| Formula | Space group | Case | Method | Ionization potential [eV] |
|---|---|---|---|---|
| (12-1)-oriented Ca2LaScGa2O8 surface | P21/m | - | ML-r2SCAN | 5.87 |
| (210)-oriented NaClO4 surface | Pnma | - | ML-r2SCAN | 8.21 |
| K2RbCl3 | P-3m1 | (0001) surface | ML-r2SCAN | 6.26 |
| (10-14)-oriented CaAs2O6 surface | P63/mcm | - | ML-r2SCAN | 7.37 |